Compound; Method; Areal energy density of the interface [J/m^2]
Be₄B on an AlGaN₂(000-1) substrate; ML-r2SCAN meta-GGA; -0.32